At the ML-r2SCAN meta-GGA level, Sr6Hf3SO11 in P2 (at 300 K) shows a lattice thermal conductivity of 1.97 W/(m K).
According to ML-r2SCAN meta-GGA, triclinic Bi$_{16}$O$_{43}$Sb$_6$Zr$_2$ in P$\bar{1}$, no. 2 (T/K = 300) has a lattice thermal conductivity of 1.60 W/(m K).
According to ML-r²SCAN+U, rhombohedral AlFeLa$_2$O$_6$ in R$\bar{3}$, no. 148 (T/K = 300) has a lattice thermal conductivity of 3.6 W/(m K).
At the ML-r2SCAN meta-GGA level, orthorhombic LaMg$_2$N$_4$Ta in Pmn2$_1$, no. 31 (T/K = 300) shows a lattice thermal conductivity of 9.0 W/(m K).
At the ML-r²SCAN+rVV10 level, Sr4SnTe5 in C2/m (at 300 K) shows a lattice thermal conductivity of 2.21 W/(m K).
At the ML-r2SCAN meta-GGA level, hexagonal AgAl$_6$Mg$_4$O$_{15}$Te$_2$ in P6$_3$/m, no. 176 (T/K = 300) shows a lattice thermal conductivity of 11.0 W/(m K).
At the ML-r2SCAN meta-GGA level, orthorhombic CdO$_4$Y$_2$ in Cmcm, no. 63 (T/K = 300) shows a lattice thermal conductivity of 4.8 W/(m K).
According to ML-r²SCAN+U, monoclinic AsClCu$_2$O$_4$ in P2$_1$/m, no. 11 (T/K = 300) has a lattice thermal conductivity of 2.94 W/(m K).